Rough figures, taken from calculations and perturbed at random

Within approximate HSE06, the Se_As substitutional defect and the Te-on-As substitution side by side in zinc-blende GaAs [F-43m] is found to have an association energy for Se_As(+1) + Te_As(+1) → Se_As–Te_As(+2) of -0.36 eV.